A fitted model's guesses for materials that may not exist (not simulated directly):

CsRb2InCl6 (R-3) | ML-r²SCAN+SOC | conduction spin splitting: 0 meV
Rb2MgSnI6 (Fm-3m) | ML-r²SCAN+SOC | conduction spin splitting: 0 meV
C4H14Cl2Br2 (P21/c) | ML-r²SCAN+SOC | conduction spin splitting: 0 meV
PbCu2F8 (Pnma) | ML-r²SCAN+SOC | conduction spin splitting: 0 meV